Surrogate-model predictions

{"formula": "ScRh₃(111) (Pm3̄m) on B₆O(0001) (R3̄m)", "xc": "estimated r2SCAN+rVV10", "remark": "this method failed a lab check: work of separation", "interfacial work of separation [J/m^2]": 4.53}